Surrogate-model predictions

According to ML-r2SCAN+rVV10, Cmcm BaPd(111) on P63/mmc Zr2N2S(0001) (remark: this method failed a lab check: work of separation) has an ideal work of separation of 1.16 J m⁻².